Q: What does ML-r2SCAN, quasi-harmonic to first order give for monoclinic Ca3GeO5 [Cm]?
A: The r²SCAN orientation-averaged coefficient of linear thermal expansion at 300 K is 10 ppm/K.